ML-r²SCAN+U and HSE06 predicts that RaMnIrO6 (space group Cc) has a high-frequency dielectric constant of 6.41.
ML-HSE06 with spin–orbit coupling predicts that the InAlAs (In fraction 0.625)/In0.5625Ga0.4375As0.875P0.125 heterojunction, pseudomorphic on GaAs(001) (remark: this method failed a lab check) has a band offset CBM(In0.5625Ga0.4375As0.875P0.125) − CBM(In0.625Al0.375As) of -0.29 eV.
ML-r²SCAN+U gives the Zn–Mo antisite pair in Zn2MoO5 (space group P-1) (charge: 0) a defect formation energy E_form of a closely spaced antisite pair of 3.53 eV.
ML-r2SCAN predicts that La2BiNF (space group I-4m2) has an E_form of -2.21 eV/atom.
ML-r²SCAN+rVV10 predicts that melt-quenched amorphous GeSiS (atomic ratio Ge:Si:S = 20:39:41) (remark: a learned potential made the glass) has a formation energy per atom of -0.24 eV/atom.
ML-r²SCAN+rVV10 predicts that Cu2CdGeS4(110) (Pmn21) on Sn2Sb2Te5(0001) (P-3m1) (remark: this method failed a lab check) has a work of separation W_sep of 0.30 J/m².
ML-r²SCANh predicts that ordered Sm2ThSe2.5S2.5 (space group P1) has a static relative permittivity of 18.2.
ML-r2SCAN gives Sc3AuW2 (space group P4/mmm) an E_form of -0.16 eV/atom.
ML-r²SCANh predicts that Sm3GaO6 (space group Cmc21) has a high-frequency dielectric constant of 3.80.
ML-r2SCAN gives melt-quenched amorphous GeSbTeSe (atomic ratio Ge:Sb:Te:Se = 47:26:23:4) (remark: a learned potential made the glass) a static dielectric constant ε_0 of 32.1.
ML-r2SCAN predicts that the (2 0 -1) surface of Zr5S8 (space group C2/m) has a surface energy per unit area of 0.48 J/m².
ML-r²SCAN with hybrid band edges predicts that an Al0.8B0.2O1.5/SiGe stack (remark: a learned potential made the glass; this method failed a lab check) has a conduction band discontinuity (Al0.8B0.2O1.5 relative to SiGe) of 2.41 eV.